Approximate values: calculated results with some random noise added.

In approximate r2SCAN, the E(impurity at interface) − E(impurity in bulk Ge) associated with the Ge/Si(110) heterojunction with Cu incorporated interstitially at the interface (0.8·10¹⁴ at./cm²) (remark: another sort of site lies lower) is about -0.4 eV.
Checked the approximate r2SCAN+rVV10 with HSE06 band edges VBO (WSeTe relative to BiClTe) for the 2D heterostructure BiClTe/WSeTe (remark: this method failed a lab check: barrier for holes) and got about 1.29 eV.
The predicted metastable transition level ε(−/2−) measured down from the CBM for lanthanum at the hafnium position complexed with nitrogen at the oxygen position in ordered Hf<sub>0.5</sub>Zr<sub>0.5</sub>O<sub>2</sub> (#7, chemically ordered alloy), using approximate HSE06, is about 3.54 eV.
Turning to Se_As at the AlAs/GaAs(001) interface (1.56·10¹⁴ at./cm²), the approximate r2SCAN energy of the As-site substitutional defect in the first atomic layer on the GaAs side, relative to the primary interface site amounts to about 0.05 eV.
Question: For copper hopping between interstitial positions in zircon-type ZrSiO<sub>4</sub> (1+ charge state), what is the migration barrier height along [0 0 1] in approximate r2SCAN? Answer: about 0.74 eV.
This section concerns the 2D heterostructure PtSeTe/Mo<sub>0.75</sub>W<sub>0.25</sub>Se<sub>2</sub>, whose CBO (PtSeTe relative to Mo<sub>0.75</sub>W<sub>0.25</sub>Se<sub>2</sub>) in approximate r2SCAN+rVV10 with HSE06 band edges is -0.16 eV.
Approximate r2SCAN+rVV10 with HSE06 band edges puts the CBO (MoTeSe relative to Mo<sub>0.25</sub>W<sub>0.75</sub>S<sub>2</sub>) for the 2D heterostructure MoTeSe/Mo<sub>0.25</sub>W<sub>0.75</sub>S<sub>2</sub> at -0.77 eV.
The CBO (In<sub>2</sub>Se<sub>3</sub>-tet relative to PbBi<sub>2</sub>Te<sub>4</sub>) for the 2D heterostructure In2Se3-tet/PbBi<sub>2</sub>Te<sub>4</sub>, according to approximate r2SCAN+rVV10 with HSE06 band edges, is 1.01 eV.
Within the approximate r2SCAN+rVV10 approximation, the interfacial work of separation for cubic ZrRu (110) deposited on monoclinic Cu<sub>2</sub>SnS<sub>3</sub> (010) (remark: this method failed a lab check: work of separation) takes the value 2.58 J/m^2.
Within the approximate r2SCAN approximation, the migration barrier height along [0 1 0] for He migration by the interstitial mechanism in NiSi (Pnma, orthorhombic) takes the value 0.4 eV.
Approximate r2SCAN (VASP, unrelaxed, k points: 3) | S for Si in the film (site 1, with 3 Ge and 1 Si as neighbours) at a contact of amorphous Ti0.50(Si,Ge)0.50 on Si0.5Ge0.5, wide sample 6 | segregation energy E<sub>seg</sub> from the bulk | -1.67 eV
For tin at the gallium position complexed with tungsten at the indium position in InGaZnO<sub>4</sub> (#10, chemically ordered alloy) (remark: Sn_Ga–W_In(+3) can rearrange into a lower defect; Sn_Ga–W_In(+2) can rearrange into a lower defect), approximate HSE06 gives the transition level ε(3+/2+) measured down from the CBM as about 0.72 eV.
Within the approximate HSE06 approximation, the transition level ε(2+/+) measured from the VBM for Mg on Hf's site next to Sr on Hf's site in HfZrO4 (Pc, an ordered alloy) (remark: the host may rearrange around Mg_Hf–Sr_Hf(+2); the host may rearrange around Mg_Hf–Sr_Hf(+1)) takes the value 0.17 eV.
The table lists the approximate HSE06 migration barrier height along [0 0 1] for fluorine hopping between interstitial positions in orthorhombic Si<sub>2</sub>N<sub>2</sub>O (1- charge state) as 0.88 eV.
The approximate HSE06 value of the binding energy E<sub>b</sub> (energy cost of separating the pair) for neutral pair from neutral constituents for calcium at the hafnium position complexed with lutetium at the hafnium position in monoclinic HfO<sub>2</sub> (remark: the host may rearrange around Ca_Hf–Lu_Hf(0); the host may rearrange around Ca_Hf(0)) is 1.0 eV.
